Crystal; Space group; Case; Theory; Remark; Result
Na11SnIr3S6O30; P-1; -; ML-r2SCAN; -; average electron effective mass 5.9 m0
CrIr6W5; Immm; -; ML-r2SCAN, quasi-harmonic to first order; -; αV/3 at 300 K (r2SCAN) 6.1 10⁻⁶/K
hexagonal InGaO3 (11-20) deposited on cubic SrTiO3 (110); -; -; ML-r2SCAN+rVV10 with HSE06 band edges; -; valence-band offset (film minus the substrate) -0.71 eV
trigonal AlPO4 (10-10) deposited on cubic Ge (111), fit 2; -; -; ML-r2SCAN+rVV10 with HSE06 band edges; -; valence-band offset (film minus the substrate) -5.79 eV
BeCrS3Tl; Cmcm; neutral S vacancy (VS), sulfur-rich environment; ML-r2SCAN+rVV10; -; formation energy 2.88 eV
BiPo2Rb(11-23); R-3m; -; ML-r2SCAN+rVV10; -; ionization potential (IP) 4.38 eV
La3Rh2Zn4(001); C2/m; -; ML-r2SCAN; -; S adsorption energy (r2SCAN) -2.85 eV
Mg2N2O9SrZn; P2_1/c; -; ML-HSE06; -; predicted VBM–CBM gap 5.21 eV
ordered Ba0.5Ca0.5IrN; P-4m2; migration of the Ca interstitial, path: the easiest; ML-r2SCAN on a learned potential's paths; -; Em 0.73 eV
In0.5Ga0.5As0.5625P0.4375/In0.8125Al0.0625Ga0.125As on GaSb(110); -; -; ML-HSE06 + SOC; this method failed a lab check; conduction-band offset (second layer minus the first layer) -0.03 eV
BaAlGe; P-6m2; Al and Ge on each other's sites, charge: 0; ML-r2SCAN; -; close anti-site pair energy 0.47 eV
Ti2Co5Ir3Au6; I4/m; -; ML-r2SCAN; -; mean linear CTE at 300 K 11.8 10⁻⁶/K